These calculated values have been blurred a little, so none is exact

4H-SiC, Si_C-O_i complex by approximate HSE06 → charge-conserving binding energy for Si_C(0) + O_i(-2) → Si_C–O_i(-2) -0.07 eV
α-quartz SiO2, C_O-P_Si complex by approximate HSE06 (remark: C_O–P_Si(-1) is lower with its parts further apart) → complex binding energy for total charge -1 3.18 eV
Si2N2O (Cmc21), F on O's site next to a vacancy of N by approximate HSE06 (remark: F_O–v_N can rearrange into a lower defect; v_N can rearrange into a lower defect) → binding energy (positive if they attract) (F_O(+1) + v_N(+1) → F_O–v_N(+2)) -0.65 eV
monoclinic HfO2, nearest-neighbour pair of the Lu_Hf substitutional defect and an interstitial Li atom by approximate HSE06 → E_B (neutral) 5.41 eV
monoclinic ZrO2, one Hf atom in place of a host Zr atom and the F_O substitutional defect on neighbouring sites by approximate HSE06 → binding energy (Fermi level at the host's own trapped hole's level) 0.08 eV
LaAlO3 (R-3c), K in interstitial configuration [+1], rhombohedral by approximate HSE06 → hopping barrier for long-range diffusion (in all three dimensions) 1.29 eV
germanium, V_Ge vacancy beside N at a Ge site by approximate HSE06 → binding energy (positive if they attract) (N_Ge(0) + v_Ge(-2) → N_Ge–v_Ge(-2)) 1.52 eV
zinc-blende GaP, N at a site normally held by P and O on the P sublattice side by side by approximate HSE06 → ε(0/-1) − E_V 1.71 eV
crystalline InGaZnO4, with Ga and Zn ordered in rows, nearest-neighbor pair of the zinc vacancy and aluminum replacing a gallium atom by approximate HSE06 (remark: the host may rearrange around Al_Ga–v_Zn(+1); a lower state of Al_Ga–v_Zn(+1) may be missing; Al_Ga–v_Zn can rearrange into a lower defect) → thermodynamic charge transition level (+1/-2) from the valence band 0.76 eV
AlN (P63mc), interstitial Fe atoms carrying total charge +2, wurtzite by approximate HSE06 (remark: At the highest saddle the closed shell isn't the lowest electronic state; If the spin changes on the way, to 4 unpaired electrons, the barrier in r2SCAN could be as low as 1.30 eV; In HSE06 the form with 4 unpaired electrons is 0.10 eV lower, and its own barrier is 1.11 eV; If the spin changes on the way, to 2 unpaired electrons, the barrier in r2SCAN in the smaller cell could be as low as 1.97 eV) → migration barrier (within the (0 0 1) plane) 3.07 eV
alpha-Al2O3, O vacancy beside Cl on the O site by approximate HSE06 → +3/+2 transition level relative to the CBM (downward) 4.57 eV
Ga2O3 (C2/m), migration of interstitial chromium, β-phase, charge +3, unpaired electrons: 3 by approximate r2SCAN (remark: In r2SCAN a form with the displaced host atom further from the guest, or the host further rearranged, lies up to 0.3 eV below the lowest compact form; By the program's test, r2SCAN's top is a crossing of two electronic states, and not a smooth saddle) → migration enthalpy (along [0 0 1]) 1.27 eV
Si3N4, Ca interstitial, q = +2, β-phase by approximate HSE06 → energy barrier for diffusion (excluding formation) (along [0 0 1]) 0.03 eV
wurtzite GaN, Ca on Ga's site next to Mg on Ga's site by approximate HSE06 → binding energy (attraction positive) for Ca_Ga(0) + Mg_Ga(0) → Ca_Ga–Mg_Ga(0) 0.55 eV
C (Fd-3m), B_C-O_C complex by approximate HSE06 → binding energy (Fermi level at mid-gap) 2.46 eV
La2O3 (P-3m1), migration of interstitial Cu, hexagonal, charge +2, unpaired electrons: 1 by approximate r2SCAN (remark: The lowest form's or the saddle's largest moves, in the smaller cell and then in HSE06, add up to over 0.8 Å, so HSE06's value is less sure) → migration barrier (within the (0 0 1) plane) 0.59 eV
silicon, nearest-neighbor pair of interstitial hydrogen and interstitial carbon by approximate HSE06 → stabilization energy of the pair in C_i(0) + H_i(+1) → C_i–H_i(+1) 2.21 eV
bixbyite In2O3 (Ia-3), C at an O site next to a Hf atom occupying an In site by approximate HSE06 (remark: C_O–Hf_In(+2) has rearranged away from the named sites) → +2/0 charge-state transition energy above the VBM 2.43 eV
wurtzite ZnO (P63mc), Cu on Zn's site next to a vacancy of O by approximate HSE06 → fixed-charge binding energy (q = -1) 0.96 eV
bixbyite Y2O3, H at an interstitial site adjacent to the N_O substitutional defect by approximate HSE06 → energy lowering upon pairing, N_O(-1) + H_i(-1) → N_O–H_i(-2) -0.06 eV
rutile GeO2 (P42/mnm), nearest-neighbour pair of Al on the Ge sublattice and the Ga_Ge substitutional defect by approximate HSE06 → binding energy associated with Al_Ge(0) + Ga_Ge(0) → Al_Ge–Ga_Ge(0) 0.49 eV
Hf0.5Zr0.5O2 in hafnia's polar orthorhombic form, with Hf and Zr in alternate (001) planes, Al on Hf's site next to C on O's site by approximate HSE06 (remark: the host may rearrange around C_O(+4)) → binding energy for Al_Hf(-1) + C_O(+4) → Al_Hf–C_O(+3) 2.59 eV
fluorite CaF2, Y_Ca-F_i complex by approximate HSE06 (remark: the host may rearrange around F_i(+1)) → complex binding energy with E_F at the host's own trapped hole's level -0.55 eV
rutile SnO2 (P42/mnm), Al on Sn's site next to Sb on Sn's site by approximate HSE06 → +1/0 thermodynamic level (from VBM) 0.14 eV